# Output of a DFT surrogate for real and hypothetical materials

crystal; symmetry; functional; result
Er6Si16Al7; Fm-3m, no. 225; ML-r²SCAN; daylight through a 10 nm film 16.8 %
AlGaMo4C2; P-6m2, no. 187; ML-r²SCAN; highest plasma frequency 5.92 eV
HgSc2Se4; R-3m, no. 166; ML-r2SCAN+rVV10; estimated least direct gap 0.98 eV
YPd5Te; P4/mmm, no. 123; ML-r²SCAN; states at the Fermi level 0.461 per eV per atom